A fitted model's guesses for materials that may not exist (not calculations)

Task: estimate the ML-r²SCAN result for the (100) surface plane of Sr₂NiCu (Amm2, No. 38).
Answer: adsorption energy of H by r2SCAN -0.69 eV

Task: estimate the ML-RPBE result for the (110) surface plane of Ba₃SrNp₄O₁₄ (P1̄, No. 2).
Answer: adsorption energy of O by RPBE 1.72 eV

Q: What does an ML model of the study of adsorption in HSE06 (starting from r²SCAN+rVV10's structures) give for the (102) surface plane of Ag₃BiSe₄ (I4̄2m, No. 121)?
A: The adsorption energy of S by HSE06 is 0.72 eV.

Q: What does ML-RPBE give for the (100) surface of CaIrO3 (Pnma)?
A: The adsorption energy of OH by RPBE is 0.07 eV.

Q: What does ML-RPBE give for the (101) surface plane of Nb₂Ni₂In (P4₂/mnm, No. 136)?
A: The adsorption energy of H by RPBE is -0.74 eV.

Q: What does ML-r²SCAN give for the (010) surface plane of AgGa₂AsS₂ (Cc, No. 9)?
A: The adsorption energy of H by r2SCAN is 0.43 eV.

Task: estimate the ML-RPBE result for the (110) surface plane of NaMgAs (F4̄3m, No. 216).
Answer: adsorption energy of N by RPBE 1.48 eV

Task: estimate the ML model of the study of adsorption in HSE06 (starting from r²SCAN+rVV10's structures) result for the (31-1) surface of SrMg3O4 (C2/m).
Answer: adsorption energy of H by HSE06 0.94 eV

Q: What does an ML model of the study of adsorption in HSE06+D4 (starting from r²SCAN's structures) give for the (110) surface plane of Hf₂CuH₃ (P4bm, No. 100)?
A: The adsorption energy of H by HSE06+D4 is -0.89 eV.

Q: What does ML-RPBE give for the (111) surface of TaNi6In (P4/mmm)?
A: The adsorption energy of C by RPBE is 2.03 eV.

Task: estimate the ML-r²SCAN result for the (001) surface plane of AuGe₅Te₄ (Cm, No. 8).
Answer: adsorption energy of O by r2SCAN 0.66 eV

Q: What does ML-RPBE give for the (101̄2) surface plane of Y₂Zr₁₂Cu₃Te₄O₄ (P3m1, No. 156)?
A: The adsorption energy of OH by RPBE is -2.09 eV.

Q: What does ML-r²SCAN give for the (211) surface plane of B2 ScPd?
A: The adsorption energy of S by r2SCAN is -3.13 eV.

Task: estimate the ML-r²SCAN result for the (11̄0) surface plane of TaGaO₃ (P1̄, No. 2).
Answer: adsorption energy of F by r2SCAN -0.89 eV

Q: What does ML-RPBE give for the (111̄) surface plane of Sr₃Sb₂O₈ (C2/c, No. 15)?
A: The adsorption energy of O by RPBE is 2.65 eV.

Task: estimate the ML model of the study of adsorption in HSE06 (starting from r²SCAN's structures) result for the (110) surface plane of NbTaTc₂ (Fm3̄m, No. 225).
Answer: adsorption energy of OH by HSE06 -1.62 eV

Q: What does an ML model of the study of adsorption in HSE06+D4 (starting from r²SCAN's structures) give for the (001) surface plane of K₃LiU₂S₆ (C2/m, No. 12)?
A: The adsorption energy of CO by HSE06+D4 is -0.37 eV.

Task: estimate the ML-BEEF-vdW, on RPBE's structures result for the (112̄0) surface plane of Pd₇Y₂Nb₁₂Mo₈Se₈S₃₂ (R3m, No. 160).
Answer: adsorption energy of O by BEEF-vdW -0.76 eV

Q: What does ML-BEEF-vdW, on RPBE's structures give for the (001) surface plane of TiCo₆Zn₅ (P2/m, No. 10)?
A: The adsorption energy of OOH by BEEF-vdW is 3.28 eV.

Task: estimate the ML model of the study of adsorption in HSE06+D4 (starting from r²SCAN's structures) result for the (103) surface of Ir5Al3 (P4/mmm).
Answer: adsorption energy of OH by HSE06+D4 -0.69 eV

Q: What does ML-BEEF-vdW, on RPBE's structures give for the (110) surface of TbPdIn (I4mm)?
A: The adsorption energy of N by BEEF-vdW is -0.26 eV.

Q: What does ML-RPBE give for the (331) surface plane of AgNi₂P (Fm3̄m, No. 225)?
A: The adsorption energy of Cl by RPBE is -0.78 eV.

Task: estimate the ML-RPBE result for the (110) surface plane of CaCu₃Al₂ (Pnma, No. 62).
Answer: adsorption energy of N by RPBE -0.62 eV

Task: estimate the ML model of the study of adsorption in HSE06 (starting from r²SCAN's structures) result for the (001) surface of CoAu2 (I4/mmm).
Answer: adsorption energy of H by HSE06 0.14 eV